Machine-learning estimates, not calculations

- Fm-3m Al(111) on Pnma Cd2GeAs4(001): surrogate r²SCAN+rVV10 (remark: this method failed a lab check: work of separation) work of interfacial separation 0.84 J m⁻²
- cubic Cu3Au(110)/B32 LiGa(111) interface: surrogate r²SCAN+rVV10 work of interfacial separation 2.2 J m⁻²
- M'-type gadolinium tantalate (001)/loellingite iron diarsenide (010) interface: surrogate r²SCAN+rVV10 work of interfacial separation 0.95 J m⁻²
- P6/mmm AlB2(0001) on Fm-3m PtSn2(111): surrogate r²SCAN+rVV10 work of interfacial separation 1.18 J m⁻²
- A15 tungsten(100)/indium monoselenide (0001) (P63/mmc) interface: surrogate r²SCAN+rVV10 (remark: this method failed a lab check: work of separation) work of interfacial separation 1.87 J m⁻²
- hexagonal scandium monotelluride (10-10)/hexagonal LaCu2(10-11) interface: surrogate r²SCAN+rVV10 work of interfacial separation 0.86 J m⁻²
- tetragonal diplatinum silicide (100)/tetragonal BaHfN2(001) interface: surrogate r²SCAN+rVV10 (remark: this method failed a lab check: work of separation) work of interfacial separation 1.13 J m⁻²
- orthorhombic copper germanide (001)/C54 RuAl2(101) interface: surrogate r²SCAN+rVV10 (remark: this method failed a lab check: work of separation) work of interfacial separation 3.03 J m⁻²
- F-43m BP(110) on Pmn21 Cu2MgSiS4(010): surrogate r²SCAN+rVV10 work of interfacial separation 0.62 J m⁻²
- calcium(111) bonded to wurtzite-type aluminum nitride (11−20): surrogate r²SCAN+rVV10 (remark: this method failed its lab check) work of separation (WoS) 1.92 J m⁻²
- Im-3m Ra(110) on Fdd2 Y3Ge5(010): surrogate r²SCAN+rVV10 work of interfacial separation 1.2 J m⁻²
- Fddd TiGe2(111) on Fd-3m C(110): surrogate r²SCAN+rVV10 (remark: this method failed a lab check: work of separation) work of interfacial separation 3.04 J m⁻²
- rhombohedral thorium(IV) nitride (0001)/tetragonal lanthanum copper oxysulfide (001) interface: surrogate r²SCAN+rVV10 work of interfacial separation 1.35 J m⁻²
- tetragonal zinc germanium phosphide (110)/cubic pyrochlore calcium pyrotantalate (110) interface: surrogate r²SCAN+rVV10 work of interfacial separation 0.8 J m⁻²
- antifluorite diiridium phosphide (100)/defect chalcopyrite zinc indium telluride (100) interface: surrogate r²SCAN+rVV10 (remark: this method failed a lab check: work of separation) work of interfacial separation 1.93 J m⁻²
- P42/nmc ZrO2(001) on P4/nmm ThOTe(001): surrogate r²SCAN+rVV10 work of interfacial separation 0.28 J m⁻²